WRe4OsC3 [P-6m2] by ML-r2SCAN meta-GGA -> mean linear thermal expansion at 300 K 4.3 ppm/K
amorphous W41Nb27Hf20Y12 oxide by ML-r2SCAN meta-GGA (remark: a learned potential made the glass) -> static dielectric constant 13.3
Cd(0001)/Al₂O₃(11−20) (corundum type) by ML-r²SCAN+rVV10 with HSE06 band edges -> electron barrier 2.55 eV
cobalt (Co) [Fm-3m], Sc in dilute solid solution by ML-r2SCAN meta-GGA -> heat of solution from its element 0.09 eV
Cr₂In₈Ga₁₅Ag₁₅ [P4/mmm] by ML-r2SCAN meta-GGA -> plasma frequency 4.83 eV
SrSnRuO₅ [C2/c] by ML-r²SCAN and HSE06 -> static permittivity 16.6
NaB7N7(H2PO2) [P-1] by ML-r²SCAN+rVV10 -> mean electron mass 0.79 m_e
ThNBr [P4/nmm], (100) surface by ML-RPBE -> adsorption energy of O by RPBE 1.02 eV
SrCdZr₂O₆ [R3] by ML-r²SCAN+U -> shear modulus 60 GPa
TaB₂(0001) (P6/mmm)/Cu(111) (Fm-3m), fit 4 by ML-r²SCAN+rVV10 (remark: this method failed a lab check) -> work of separation 4.44 J/m²
PaU₂F₆ [Immm] by ML-HSE06 hybrid DFT -> estimated band gap 0.05 eV
amorphous In59Ge41 by ML-r2SCAN meta-GGA (remark: a learned potential made the glass) -> static dielectric constant 27.3
lanthanum aluminate (LaAlO₃) [R-3c], La vacancy (V_La) diffusion, ion charge: 3, path: the easiest by ML-r²SCAN on a learned potential's paths -> migration barrier 4.77 eV
MoC(11-20) (P-6m2)/LiTaO₃(11-20) (R3c) Schottky contact by ML-r²SCAN+rVV10 with HSE06 band edges (remark: this method failed a lab check) -> electron barrier 1.27 eV
solid solution of selenium in aluminum at a temperature of 500 K by ML-r2SCAN meta-GGA -> free energy of segregation to grain boundaries -0.92 eV
monolayer PbI2 on Ag(100) by ML-r²SCAN+rVV10 -> unrelaxed work of separation 0.40 J/m²